crystal, functional, remark, result
PbSnO3/K0.5Na0.5NbO3 on PbHf0.75Ti0.25O3(001), an ML model of a dielectric-dependent hybrid + SOC, this method failed a lab check, valence band lineup (PbSnO₃ measured from K₀.₅Na₀.₅NbO₃) 0.28 eV
"β-(AlₓGa₁₋ₓ)₂O₃ (x = 0.375)/β-(AlₓGa₁₋ₓ)₂O₃ (x = 0.75) heterojunction, pseudomorphic on β-Al₀.₂₅Ga₁.₇₅O₃(2̄01)", an ML model of a dielectric-dependent hybrid + SOC, this method failed a lab check, valence band lineup (β-Al₀.₇₅Ga₁.₂₅O₃ measured from β-Al₁.₅Ga₀.₅O₃) 0.26 eV
"KTaₓNb₁₋ₓO₃ (x = 0.25)/K₀.₅Ag₀.₅Ta₀.₇₅Sb₀.₂₅O₃ heterojunction, pseudomorphic on LaScO₃(001)", an ML model of a dielectric-dependent hybrid + SOC, this method failed a lab check, valence band lineup (KTa₀.₂₅Nb₀.₇₅O₃ measured from K₀.₅Ag₀.₅Ta₀.₇₅Sb₀.₂₅O₃) 0.16 eV
"KₓAg₁₋ₓNbO₃ (x = 0.5)/NaSbO₃ heterojunction, pseudomorphic on GdScO₃(001)", an ML model of a dielectric-dependent hybrid + SOC, this method failed a lab check, valence band lineup (K₀.₅Ag₀.₅NbO₃ measured from NaSbO₃) 1.00 eV
"BaHfₓTi₁₋ₓO₃ (x = 0.75)/SrSnO₃ heterojunction, pseudomorphic on SrTiO₃(001)", an ML model of a dielectric-dependent hybrid + SOC, this method failed a lab check, valence band lineup (BaHf₀.₇₅Ti₀.₂₅O₃ measured from SrSnO₃) 0.55 eV
"β-Al₀.₇₅In₀.₅Ga₀.₇₅O₃/β-AlInₓGa₁₋ₓO₃ (x = 0.5) heterojunction, pseudomorphic on β-Al₀.₂₅In₀.₂₅Ga₁.₅O₃(001)", an ML model of a dielectric-dependent hybrid + SOC, this method failed a lab check, valence band lineup (β-Al₀.₇₅In₀.₅Ga₀.₇₅O₃ measured from β-AlIn₀.₅Ga₀.₅O₃) 0.08 eV
"CaₓPb₁₋ₓGeO₃ (x = 0.5)/BiAlO₃ heterojunction, pseudomorphic on K₀.₅Ag₀.₅Ta₀.₂₅Nb₀.₇₅O₃(001)", an ML model of a dielectric-dependent hybrid + SOC, this method failed a lab check, valence band lineup (Ca₀.₅Pb₀.₅GeO₃ measured from BiAlO₃) 0.30 eV
"KₓAg₁₋ₓNbO₃ (x = 0.5)/NaSbO₃ heterojunction, pseudomorphic on BaSn₀.₂₅Ge₀.₇₅O₃(001)", an ML model of a dielectric-dependent hybrid + SOC, this method failed a lab check, valence band lineup (K₀.₅Ag₀.₅NbO₃ measured from NaSbO₃) 0.98 eV
"Ba₀.₅Pb₀.₅Hf₀.₅Ti₀.₅O₃/BaSnO₃ heterojunction, pseudomorphic on Ba₀.₅Sr₀.₅HfO₃(001)", an ML model of a dielectric-dependent hybrid + SOC, this method failed a lab check, valence band lineup (Ba₀.₅Pb₀.₅Hf₀.₅Ti₀.₅O₃ measured from BaSnO₃) 0.95 eV
"LaₓBi₁₋ₓScO₃ (x = 0.5)/LaScO₃ heterojunction, pseudomorphic on Ba₀.₅Sr₀.₅TiO₃(001)", an ML model of a dielectric-dependent hybrid + SOC, this method failed a lab check, valence band lineup (La₀.₅Bi₀.₅ScO₃ measured from LaScO₃) 0.87 eV
LaGa0.25Sc0.75O3/KTaO3 on CaSnO3(001), an ML model of a dielectric-dependent hybrid + SOC, this method failed a lab check, valence band lineup (LaGa₀.₂₅Sc₀.₇₅O₃ measured from KTaO₃) 0.18 eV
"KₓAg₁₋ₓNbO₃ (x = 0.5)/KₓAg₁₋ₓTaO₃ (x = 0.5) heterojunction, pseudomorphic on KTaO₃(001)", an ML model of a dielectric-dependent hybrid + SOC, this method failed a lab check, valence band lineup (K₀.₅Ag₀.₅NbO₃ measured from K₀.₅Ag₀.₅TaO₃) 0.21 eV